Machine-learning estimates, not calculations

According to estimated r2SCAN+rVV10, cubic SrTl(110) deposited on tetragonal Sr4P2O(001) (remark: this method failed a lab check: work of separation) has a work per unit area to separate the interface into two free surfaces of 0.7 J/m2. According to estimated r2SCAN+rVV10, rhombohedral nickel subsulfide (10-11) deposited on cubic gadolinium antimonide (100) has a work per unit area to separate the interface into two free surfaces of 1.59 J/m2. At the estimated r2SCAN+rVV10 level, R-3m Bi(01-12) on P42/m PdS(001) (remark: this method failed a lab check: work of separation) shows a work per unit area to separate the interface into two free surfaces of 1.13 J/m2. At the estimated r2SCAN+rVV10 level, cubic actinium(111) deposited on cubic LaMg3(111) shows a work per unit area to separate the interface into two free surfaces of 1.57 J/m2. At the estimated r2SCAN+rVV10 level, cubic nickel disilicide (111) deposited on orthorhombic Cu3Al(100) shows a work per unit area to separate the interface into two free surfaces of 2.48 J/m2. At the estimated r2SCAN+rVV10 level, Sr(001) on Nb2C(01−11) (anti-CdI2 structure) (remark: this method has passed no lab check, and failed one on pairs that react) shows a reversible work per unit area to separate the interface into two free surfaces of 1.64 J/m2. At the estimated r2SCAN+rVV10 level, hexagonal beryllium(0001) deposited on cubic lanthanum dihydride (110) shows a work per unit area to separate the interface into two free surfaces of 1.74 J/m2. At the estimated r2SCAN+rVV10 level, cubic BaNbO3(100) deposited on cubic sodium chloride (100) (remark: this method failed a lab check: work of separation) shows a work per unit area to separate the interface into two free surfaces of 1.15 J/m2.